According to ML-DFT (r2SCAN), Sr₂ErCu₂GaO₇ [Ima2, orthorhombic] has a hole mass of 0.62 m_e.

According to ML-DFT (r2SCAN), TlPdAs₃Se₆ [Fdd2, orthorhombic] has a hole mass of 1.96 m_e.

According to ML-HSE06 with spin-orbit coupling where it matters, averaged at 300 K, over all directions, TiPt4Pb3O12 [P-31c] (carriers: holes) has a mean hole mass in HSE06 of 0.90 mₑ.

At the ML-DFT (r2SCAN) level, Ba₅Re₃O₁₅F [Imma, orthorhombic] shows a hole mass of 10.2 m_e.

According to ML-DFT (r2SCAN), CsBe₂Al₃S₂O₁₃ [I222, orthorhombic] has a hole mass of 9.1 m_e.

According to ML-r2SCAN+rVV10, BaMn₃S₄ [P2/c, monoclinic] has a hole mass of 2.11 m_e.

At the ML-r2SCAN+rVV10 level, C₁₂H₁₀O₄S₂ [P-1, triclinic] shows a hole mass of 4.4 m_e.

According to ML-r2SCAN+rVV10, Se8H6O5Pb [C2/c] has a hole mass of 2.81 m_e.

At the ML-DFT (r2SCAN) level, Sr₃Cr₂S₆ [R-3c, rhombohedral] shows a hole mass of 1.76 m_e.

At the ML-DFT (r2SCAN) level, Ag3PdF6 [Fmmm] shows a hole mass of 3.07 m_e.

According to ML-r2SCAN+U+rVV10, CoTiNbO₆ [P4₂nm, tetragonal] has a hole mass of 3.10 m_e.

At the ML-r2SCAN+U level, Ti₅Cr₂Fe₉O₂₄ [P2₁, monoclinic] shows a hole mass of 28.9 m_e.

According to ML-DFT (r2SCAN), RbCeHgO₃ [P-1, triclinic] has a hole mass of 8.7 m_e.

At the ML-r2SCAN+rVV10, averaged at 300 K level, Li₂Cr₂In₂Pb₃O₁₃ [R-3m, rhombohedral] shows a mean hole mass of 3.5 mₑ.

At the ML-r2SCAN+rVV10 level, Rb₃InSe₂ [R-3c, rhombohedral] shows a hole mass of 5.6 m_e.

According to ML-r2SCAN+U, CeV₅Si₂Te₁₂Mo₂O₃ [P-1, triclinic] has a hole mass of 4.7 m_e.